Estimates for ideal, clean interfaces

Within ML-r2SCAN+rVV10, R-3m MgCN2(01-12) on I4/mmm Ba2ZrS4(001) is found to have an interface separation energy of 0.75 J m⁻².
Within ML-r2SCAN+rVV10, orthorhombic AuSn4(001)/rhombohedral YOF(01-12) (remark: this method failed a lab check: work of separation) is found to have an interface separation energy of 0.5 J m⁻².
hexagonal Re(0001)/hexagonal LaGa2(0001) was studied in ML-r2SCAN+rVV10, where its interface separation energy equals 3.69 J m⁻².
tetragonal TiH2(101)/cubic PbS(111) was studied in ML-r2SCAN+rVV10 (remark: this method failed a lab check: work of separation), where its interface separation energy equals 0.54 J m⁻².
Al(001) in contact with Pd2Si(0001) was studied in ML-r2SCAN+rVV10 (remark: this method has passed no lab check, and failed one on pairs that react), where its work of interfacial separation per unit area equals 3.1 J m⁻².
tetragonal TiAl3(101)/cubic Na3OCl(110) was studied in ML-r2SCAN+rVV10 (remark: this method failed a lab check: work of separation), where its interface separation energy equals 1.37 J m⁻².
Within ML-r2SCAN+rVV10, I41md NbP(101) on I4/mcm Nb5Ge3(101) is found to have an interface separation energy of 3.78 J m⁻².
Within ML-r2SCAN+rVV10, cubic Co(100)/hexagonal WC(10-10) is found to have an interface separation energy of 4.97 J m⁻².
orthorhombic PtSi(101)/hexagonal Lu(10-10) was studied in ML-r2SCAN+rVV10, where its interface separation energy equals 3.79 J m⁻².
hexagonal Cd(0001)/orthorhombic Rb2Se3(010) was studied in ML-r2SCAN+rVV10 (remark: this method failed a lab check: work of separation), where its interface separation energy equals 0.39 J m⁻².
cubic Ag3PO4(100)/tetragonal Pb2ZrTiO6(110) [perovskite (100)] was studied in ML-r2SCAN+rVV10, where its interface separation energy equals 1.47 J m⁻².
I4/mmm Ba2HfS4(001) on Pca21 ZrO2(110) was studied in ML-r2SCAN+rVV10, where its interface separation energy equals 1.36 J m⁻².
Pm-3n V3Ge(100) on I41/a ZrGeO4(001) was studied in ML-r2SCAN+rVV10 (remark: this method failed a lab check: work of separation), where its interface separation energy equals 2.55 J m⁻².
Within ML-r2SCAN+rVV10, Pm-3n Nb3Au(100) on Cmcm NbB(010) is found to have an interface separation energy of 4.76 J m⁻².
hexagonal LaCu2(10-11)/cubic BaNbO3(110) was studied in ML-r2SCAN+rVV10, where its interface separation energy equals 1.44 J m⁻².
cubic Pd(110)/orthorhombic Ca3GeO(121) was studied in ML-r2SCAN+rVV10 (remark: this method failed a lab check: work of separation), where its interface separation energy equals 2.9 J m⁻².